ML-r²SCAN predicts that Eu2TiCu6Pd2O16 (P321, #150) has a bare plasma frequency ωpl of 0.60 eV.
ML-r²SCAN predicts that BiNb2O6 (Fd-3m, #227) has a bare plasma frequency ωpl of 1.57 eV.
ML-r²SCAN predicts that Mg2Au3In (Cmmm, #65) has a bare plasma frequency ωpl of 7.55 eV.
ML-r2SCAN+rVV10 gives SrLa5Bi6 (C2/m, #12) a bare plasma frequency ωpl of 2.39 eV.
ML-r²SCAN gives Y2Si2Sn (P4/mbm, #127) a bare plasma frequency ωpl of 3.73 eV.
ML-r²SCAN predicts that ZrNbFe4 (F-43m, #216) has a bare plasma frequency ωpl of 3.56 eV.
ML-r²SCAN predicts that ThCr2Si2-type YIr2Si2 has a bare plasma frequency ωpl of 4.46 eV.
ML-r²SCAN predicts that La8Ru2Pt9 (P-42m, #111) has a bare plasma frequency ωpl of 2.52 eV.
ML-r²SCAN gives Ti8PdRh3 (P4/mmm) a bare plasma frequency ωpl of 3.65 eV.
ML-r²SCAN predicts that Mg3Ni2 (R-3, #148) has a bare plasma frequency ωpl of 3.90 eV.
ML-r²SCAN predicts that SrFe2P2 (I4/mmm) has a bare plasma frequency ωpl of 1.17 eV.
ML-r²SCAN predicts that Y6Ru2Ga (C2/m, #12) has a bare plasma frequency ωpl of 2.26 eV.
ML-r²SCAN predicts that TaFePtZn (F-43m, #216) has a bare plasma frequency ωpl of 3.22 eV.
ML-r²SCAN gives Ga2Co12P3Pd9 (Im-3m, #229) a bare plasma frequency ωpl of 2.94 eV.
ML-r²SCAN predicts that WRh3Al2 (Pbca, #61) has a bare plasma frequency ωpl of 4.23 eV.
ML-r²SCAN predicts that YRuPAs2 (I-4m2, #119) has a bare plasma frequency ωpl of 3.67 eV.
ML-r²SCAN predicts that Ba3Sr2Yb (Cmmm) has a bare plasma frequency ωpl of 1.46 eV.
ML-r²SCAN predicts that Sc2Mn3Cu2Ni4Sb2 (P6/mmm, #191) has a bare plasma frequency ωpl of 3.13 eV.
ML-r²SCAN predicts that Ba3FeCoAg3Au4 (P4/mmm, #123) has a bare plasma frequency ωpl of 3.00 eV.
ML-r²SCAN predicts that La3RhPt (P21/m, #11) has a bare plasma frequency ωpl of 2.45 eV.
ML-r²SCAN predicts that MnNiIr2 (I-4m2, #119) has a bare plasma frequency ωpl of 3.90 eV.
ML-r²SCAN predicts that La3Mg2AgAu2In (Imm2, #44) has a bare plasma frequency ωpl of 3.16 eV.
ML-r2SCAN+rVV10 gives Y4RhTe3 (P2/c, #13) a bare plasma frequency ωpl of 1.66 eV.
ML-r²SCAN gives In2WGa (P4/mmm, #123) a bare plasma frequency ωpl of 4.99 eV.